# Properties predicted by machine learning for known or invented materials (not simulated directly)

Compound & Symmetry & System & Functional & Remark & Result \\
\hline
CuTe2Br bilayer & - & - & ML-r2SCAN+rVV10 & this method failed a lab check & ideal work of separation 0.314 J m-2 \\
orthorhombic K6Mg5CdPt9S18 & Fmmm, No. 69 & - & ML-r2SCAN+rVV10 & - & hole mass 1.71 m_0 \\
monoclinic KVMoO6 & Cc, No. 9 & vacancy on the Mo sublattice (v(Mo)), defect formation energy minimized over growth conditions & ML-r2SCAN with HSE06 band edges & further charges may be stable & defect formation energy E^f for a mid-gap Fermi level 5.96 eV \\
interface between Li(110) and TiO2-terminated BaTiO3(001) & - & - & ML-r2SCAN+rVV10 with HSE06 band edges & - & φBn -0.22 eV \\
cubic HfGaAg2I2Br3Cl4 & P2_13, No. 198 & - & ML-r2SCAN+rVV10 & - & bulk modulus K 13.2 GPa \\
orthorhombic Si5ZnAl2(130) slab & Cmmm, No. 65 & - & ML-r2SCAN & - & electron work function 4.44 eV \\
cubic ScMgZnCu & F-43m, No. 216 & - & ML-r2SCAN & - & estimated VBM–CBM gap 0.00 eV \\
interface between Ir(111) and ZrSi(210) & - & - & ML-r2SCAN+rVV10 & this method failed a lab check & work of separation W_sep 4.50 J m-2 \\
orthorhombic Y5Ge6 & Cmmm, No. 65 & Ge diffusion via vacancies, path: the easiest & ML-r2SCAN on a learned potential's paths & - & activation barrier for hopping 0.59 eV \\
monoclinic TaAsO5(11-2) slab & C2/c, No. 15 & - & ML-r2SCAN+rVV10 & - & IP 7.90 eV \\
In in contact with 4H-SiC(000-1) & - & - & ML-r2SCAN with HSE06 band edges & this method failed a lab check & φBn 2.61 eV \\
WRh3 on H-terminated diamond(001) & - & - & ML-r2SCAN with HSE06 band edges & this method failed a lab check & φBn 4.75 eV \\